At the ML-r²SCAN level, the (01-15) rhombohedral Cd3Mg6O26Rh2Sb2W3 surface [No. 146] shows a γ_surf of 1.28 J/m2.
According to ML-r²SCAN with HSE06 band edges, Ga on Ag's site in Na5AgP6O18 [P1] (in the growth that favours it most) (remark: further charges may be stable) has a midgap formation energy of 2.90 eV.